Compound	Space group	Theory	∂E_g/∂p [meV/GPa]
triclinic Hg2CsBr4	No. 1	ML-r2SCAN+rVV10	-138
TaO2(OH)	P1	ML-r²SCAN	4